Surrogate-model predictions

[ML-predicted hybrid DFT (HSE06)] monoclinic HfO₂ in P2₁/c, indium–phosphorus complex (In_{Hf}–P_{Hf}): E_b for (In_{Hf}–P_{Hf})× from In_{Hf}′ + P_{Hf}• (positive = bound) = 0.52 eV
[surrogate hybrid DFT (HSE06)] 4H-SiC, complex of vanadium at the silicon position and the chromium interstitial: E_b for neutral defects (positive = bound) = 2.1 eV
[ML-estimated hybrid DFT (HSE06)] beta-Ga₂O₃ in C2/m, vacancy–lithium complex (Vac_{O}–Liᵢ): E_b for Fermi energy at mid-gap (positive = bound) = -0.56 eV
[estimated hybrid DFT (HSE06)] alpha-quartz SiO₂ in P3₂21, arsenic–boron complex (As_{Si}–B_{Si}): E_b for neutral defects (positive = bound) = 3.99 eV
[estimated hybrid DFT (HSE06)] wurtzite GaN, silicon–titanium complex (Si_{N}–Ti_{Ga}): E_b for (Si_{N}–Ti_{Ga})•••• from Si_{N}••• + Ti_{Ga}• (positive = bound) = -0.59 eV
[ML-estimated hybrid DFT (HSE06)] diamond cubic Si in Fd-3m, Pd on Si's site next to interstitial Cl: E_b for neutral defects (positive = bound) = 1.47 eV
[estimated hybrid DFT (HSE06)] theta-Al₂O₃ in C2/m, vacancy–beryllium complex (Vac_{Al}–Beᵢ): E_b for neutral defects (positive = bound) = 11.18 eV
[estimated hybrid DFT (HSE06)] wurtzite AlN in P63mc, S on N's site next to W on Al's site: E_b for (S_{N}–W_{Al})× from S_{N}• + W_{Al}′ (positive = bound) = 1.49 eV